Approximate values: calculated results with some random noise added.

The entry for Sb in place of As at the interface of In0.5Al0.5As on In0.5Ga0.5As(001) (1.44×10¹⁴ per cm²) records the approximate HSE06 ΔE_seg (In0.5Al0.5As bulk → interface) as about -0.2 eV.
The table lists the approximate HSE06 ΔE_seg (InP bulk → interface) for Mg in place of Ga or In at the interface of In0.5Ga0.5As on InP(001) (1.43×10¹⁴ per cm²) as about -0.12 eV.
Evaluating the metastable (−/2−) CTL above the VBM for Hf on Si's site next to O on N's site in beta-Si3N4 (P63/m) (remark: the host may rearrange around Hf_Si–O_N(-1)) with approximate HSE06 gives 5.3 eV.
The approximate HSE06 prediction for the metastable (4+/3+) CTL below the CBM of a sulfur–vacancy defect pair (S_O–v_O) in beta-Ga2O3 (C2/m) is about 2.1 eV.
Note that the approximate r2SCAN ΔE_seg (Si0.5Ge0.5 bulk → interface) for substitutional B on Ge or Si sites at the Si0.5Ge0.5/Si(111) interface (1.95×10¹⁴ per cm²) (remark: the alloy is an ordered stand-in) is 0.0 eV.
In this work, the metastable (−/2−) CTL above the VBM for an aluminum–vacancy defect pair (Al_Zn–v_Ga) in ZnGaInO4 (P2/m, an ordered alloy) (remark: Al_Zn–v_Ga(-2) can rearrange into a lower defect; Al_Zn–v_Ga can rearrange into a lower defect) at the approximate PBE0 level is about 1.49 eV.
The table lists the approximate HSE06 with spin–orbit coupling VBO (first layer relative to the second layer) for In0.8125Al0.0625Ga0.125P/In0.75Ga0.25As0.875P0.125, coherently strained to (001)-oriented InP as -0.4 eV.
Density functional theory with approximate r2SCAN puts the 3D migration energy Em (upper bound) for migration of the vanadium interstitial in rutile SnO2 (+3 charge state, unpaired electrons: 2) at 1.48 eV.
The approximate r2SCAN value of the E_bind for C_Ge^0 + F_i^- ⇌ (C_Ge-F_i)^- (isolated defects minus complex) for a carbon–fluorine defect pair (C_Ge–F_i) in diamond-cubic Ge (Fd-3m) is about 0.59 eV.
